Estimates from a network trained on simulations for materials that may not exist:

Within ML-r2SCAN+rVV10 with HSE06 band edges, a film of tetragonal YSi2(001) on rhombohedral TlSbTe2(01-12) (remark: this method failed a lab check) is found to have an electron barrier of 0.05 eV.
Within ML-r2SCAN+rVV10 with HSE06 band edges, a film of tetragonal TiAl3(001) on hexagonal BN(0001) (remark: this method failed a lab check) is found to have an electron barrier of 2.32 eV.
a film of orthorhombic BaAg2(011) on cubic BAs(110) was studied in ML-r2SCAN+rVV10 with HSE06 band edges (remark: this method failed a lab check), where its electron barrier equals 1.25 eV.
a film of Td-WTe2(001) on 4H SiC(0001)A was studied in ML-r2SCAN+rVV10 with HSE06 band edges (remark: this method failed a lab check), where its electron barrier equals 1.63 eV.